Estimates, from a fitted model

Columns: ML-estimated melting temperature [K]; ML-estimated Vickers hardness [GPa]; ML-estimated thermal conductivity [W/(m K)]; ML-estimated ΔH_f [eV/atom]
Nb2Cd2Sb2SO13 = 1207 4.42 1.27 -1.96
Sc11Ga10 = 1556 4.16 14.6 -0.69
rubidium manganese trichloride (RbMnCl3) = 893 0.58 1.17 -1.93
thallium trichloride (TlCl3) = 437 0.464 0.77 -0.82
Pt5N3 = 1465 8.6 36.6 0.32
Bi2V3SSe (C2/m) = 1261 2.64 1.53 -0.53
LiCo = 929 1.18 44.4 0.05
B2Mo2O9 = 913 6.3 7.4 -2.16
Dy26Ru8Sn9 = 1488 4.06 2.04 -0.65
Rb4Na3FeTe2F18 = 781 1.45 0.95 -2.69
ScAg3Se3 = 1198 1.04 0.394 -0.74
Cr0.05V1.078O2 (R3m) = 1767 11.0 3.01 -2.54
lutetium(III) bromide (LuBr3) = 1227 0.72 1.48 -2.12
potassium calcium bromide (KCaBr3) = 916 0.332 0.98 -2.27
Ge0.1Be0.9Se0.9S0.1 = 1610 4.58 6.6 -0.88
K2CI4Br2 = 525 0.57 0.455 -0.71
Cd0.6F2Sr0.4 (Fm-3m) = 1368 1.64 2.00 -3.11
K2SeF6 = 711 1.02 1.00 -2.33
CsSe = 890 0.63 0.69 -1.15
TiAu2Sn = 1310 2.36 13.1 -0.37
CsLi6ClO6 = 938 2.07 1.12 -1.70
Mg(GaH4)2 = 329 1.62 4.43 0.00
Tl9SbS6 = 707 0.57 0.384 -0.35
SeI4 = 382 0.55 0.62 0.03
SbS = 866 1.00 1.44 -0.27
Ge4Fe5 = 1191 6.4 3.63 -0.12
PbC7I5 = 736 1.86 2.13 0.37
BaGe0.95Sn0.05O3 = 1661 4.73 2.15 -2.62
antimony pentafluoride (SbF5) = 374 1.45 2.57 -2.26
Co5Pt = 1710 2.15 74 -0.06
SeSb = 886 1.07 1.03 -0.23
AsBiSe3 = 830 0.95 0.62 -0.21